Compound  Symmetry  System  Theory  Remark  Result
ZrZn5  P6/mmm, hexagonal  -  ML-DFT (r2SCAN)  -  absorptive part ε2 of the interband dielectric function averaged from 800 to 2500 nm 27.2
VAg  P2_1/m, monoclinic  -  ML-DFT (r2SCAN)  -  spontaneous magnetization 0.003 T
CdNiO3  R-3  -  ML-r2SCAN+U  -  elastic constant C13 128 GPa
Rb2TcBrCl5  I4mm, tetragonal  -  ML-r2SCAN+rVV10 shifted to the HSE06 gap  -  ordinary-ray index of refraction at a wavelength of 589 nm 1.98
CsRaScP2O8  Cc  -  ML-r2SCAN shifted to the HSE06 gap  -  589 nm refractive index 1.69
MgCrF6  P312  -  ML-r2SCAN+U and HSE06  -  lattice contribution to the permittivity ε_latt 3.82
KLi6HfO6  R-3m  -  ML-DFT (r2SCAN)  -  ε2 at 1.5 eV excluding the intraband (Drude) term 0.89
V2(STe4)3  C2/c, monoclinic  -  ML-r2SCAN+U  -  average speed of sound 1.50 km/s
GeS  Pnma, orthorhombic  substitutional antimony on the germanium site (Sb_Ge), at the allowed chemical potentials that minimize its formation energy  ML-r2SCAN+rVV10 with HSE06 band edges  further charges may be stable  charge-state +1 formation energy (EF at the VB maximum) -0.03 eV
RbSb4F13  I4/m, tetragonal  -  ML-r2SCAN+SOC  -  r2SCAN Eg w/ SOC 5.20 eV
MgB4O7  C2/c, monoclinic  -  ML-DFT (r2SCAN)  -  F_vib including zero-point energy at 298 K 116 meV/atom
Ag6Nb5  P1  -  ML-DFT (r2SCAN)  -  quasi-static Q_LSPR (−ε1/ε2) at 633 nm 0.30
PbCo3Zn  Pm-3m, cubic  -  ML-DFT (r2SCAN)  -  imaginary permittivity ε″ at 633 nm 20.7
Ce2Ni12As7  P-6, hexagonal  -  ML-DFT (r2SCAN)  -  elastic anisotropy (universal index) 0.069
FrMnInF6  Imma, orthorhombic  -  ML-r2SCAN+U  -  energy offset of the next same-spin conduction band 1.82 eV
TaVGeC  P-3m1  -  ML-DFT (r2SCAN)  -  compressional wave velocity 5.89 km/s
ScZrMnSi2  C2/m, monoclinic  -  ML-DFT (r2SCAN)  -  product of bulk resistivity and mean free path (ρ0λ) along the optimal axis 31.9 ×10⁻¹⁶ Ω m²
C14H17SbO5  P-3m1, trigonal  -  ML-r2SCAN+rVV10  -  energy separation between the two highest valence bands 0.008 eV
MoFe4B4  P4_2/n, tetragonal  -  ML-DFT (r2SCAN)  -  vF,rms 1.63 ×10⁵ m/s
Y3Ge6Te6AuSe7  C2/m, monoclinic  -  ML-hybrid DFT (HSE06)  -  estimated band gap in the presence of spin-orbit coupling 0.64 eV
Cs2SrPuO6  Fm-3m, cubic  at 300 kelvin  ML-DFT (r2SCAN)  -  phonon thermal diffusivity 1.54 mm²/s
SrPt2As2  P4/nmm, tetragonal  -  ML-DFT (r2SCAN)  -  absorptive part ε2 of the interband dielectric function averaged from 800 to 2500 nm 28.5
CaAl10VIrRu  P1, triclinic  -  ML-DFT (r2SCAN)  -  ε2 at 0.5 eV excluding the intraband (Drude) term 47
SrYAsO  Pmc2_1, orthorhombic  -  ML-r2SCAN+SOC  -  r2SCAN Eg w/ SOC 1.22 eV